Values estimated by a neural network for materials that may not exist

| Crystal | Space group | Functional | Estimated band gap Eg [eV] |
|---|---|---|---|
| BaRu(BO3)2 | R-3 | ML-DFT-HSE06 | 1.95 |